Estimates, from a fitted model

# ML-estimated enthalpy of formation [eV/atom]; ML-estimated bulk modulus [GPa]
BeCu4 | -0.03, 141
Sc₂Rh | -0.73, 97
HoSeF | -3.13, 71
Sc6Pb2S3O20 | -2.69, 105
HfN₂ | -1.31, 314
H13Ag2Si3N3 | -0.11, 16.8
V₄C | -0.31, 208
As₇AlTe₉ | -0.14, 38.6